# ML estimates

ML-DFT-r2SCAN run on Rb10LiPaPb10O18 (P-1) finished: electronic part of the relative permittivity at the r²SCAN level = 4.02
ML-r2SCAN+U and HSE06 run on Mn₂SiS₄ (Pbam) finished: electronic dielectric constant = 6.98
ML-r2SCAN and r2SCAN+rVV10 run on CsKSb₂S₄ (C2) finished: electronic dielectric constant = 4.91
ML-DFT-r2SCAN run on YbFeO₃ (R3c) finished: electronic dielectric constant = 5.84
ML-HSE06, on the structure from r2SCAN+U run on Sr₂CoV₂O₈ (Cmce) finished: electronic dielectric constant = 3.77
ML-DFT-HSE06 run on Mg₅Al₆O₁₄ (P4₁2₁2) finished: electronic dielectric constant = 2.88
ML-DFT-HSE06 run on double perovskite NaLa₂OsO₆ finished: electronic dielectric constant = 4.44
ML-r2SCANh run on Li₃Sc₄Ti₂Rh₃O₁₆ (P1̄) finished: electronic dielectric constant = 4.87
ML-DFT-HSE06 run on SrTa₃F₁₁ (Fm3̄m) finished: electronic dielectric constant = 2.45
ML-DFT-r2SCAN run on LaYTe₃ (Pnma) finished: electronic dielectric constant = 10.0
ML-DFT-r2SCAN run on Zn₈Te₇S (F4̄3m) finished: electronic part of the relative permittivity at the r²SCAN level = 7.56
ML-DFT-HSE06 run on Bi₂Mo₃Se₁₂ (C2/c) finished: electronic dielectric constant = 10.6
ML-DFT-HSE06 run on Y₃Cr₄Te₄AuO₂₄ (Cmm2) finished: electronic dielectric constant = 4.34
ML-DFT-HSE06 run on CuTi₂O₅ (P2) finished: electronic dielectric constant = 5.29
ML-DFT-r2SCAN run on Rb₅SiP₂H₃O₁₀ (P1̄) finished: electronic dielectric constant = 2.36
ML-r2SCANh run on Zn₄Ge₆TeSe₁₁ (P4̄3m) finished: electronic dielectric constant = 8.8